Machine-learning estimates for materials that may not exist (not first-principles results).

ML-DFT-HSE06 run on BiSe2 in #12, point defect I_{Se} (remark: further charges may be stable) finished: (0/+) level relative to the valence band maximum = 1.07 eV
ML-DFT-HSE06 run on Y2CuNiI2O12 in #149, point defect H_{i} (remark: further charges may be stable) finished: (0/+) level relative to the valence band maximum = 2.10 eV
ML-r2SCAN with HSE06 band edges run on Ba3As2O8 in R-3m, Si on As's site (remark: further charges may be stable) finished: (0/+) level relative to the valence band maximum = 0.79 eV
ML-r2SCAN with HSE06 band edges run on Ca3P6O6N8 in P-3, O vacancy (remark: further charges may be stable) finished: (0/+) level relative to the valence band maximum = 1.09 eV
ML-r2SCAN with HSE06 band edges run on MgZnO2 in #166, point defect Al_{Zn} (remark: further charges may be stable) finished: (0/+) level relative to the valence band maximum = 4.44 eV
ML-DD-RSH-CAM run on Cu2Al2SeS3 in #5, point defect Cr_{Cu} (remark: further charges may be stable) finished: (0/+) level relative to the valence band maximum = 1.75 eV
ML-DFT-HSE06 run on Cu2MnTe2 in #164, point defect I_{Te} (remark: further charges may be stable) finished: (0/+) level relative to the valence band maximum = 1.15 eV
ML-r2SCAN+rVV10 with HSE06 band edges run on K3NbS4 in Pnma, F on S's site (remark: further charges may be stable) finished: (0/+) level relative to the valence band maximum = 2.29 eV
ML-r2SCAN with HSE06 band edges run on Sr(NO3)2 in #205, point defect Li_{Sr} (remark: further charges may be stable) finished: (0/+) level relative to the valence band maximum = 1.10 eV
ML-DFT-HSE06 run on MgCd3Se4 in #121, point defect Se_{i} (remark: further charges may be stable) finished: (0/+) level relative to the valence band maximum = 0.38 eV
ML-r2SCAN+rVV10 with HSE06 band edges run on Ba6SeO5 in #12, point defect Sb_{O} (remark: further charges may be stable) finished: (0/+) level relative to the valence band maximum = 1.59 eV
ML-DFT-HSE06 run on AlF3 in #167, point defect S_{F} (remark: further charges may be stable) finished: (0/+) level relative to the valence band maximum = 3.80 eV